Crystal  Symmetry  Functional  Combined IR intensity of all vibrational modes [km/mol]
hexagonal Ba3MgV2O9  No. 194  ML-r2SCAN and HSE06  14444
orthorhombic MnAlFeO4  No. 74  ML-r2SCAN+U and HSE06  5232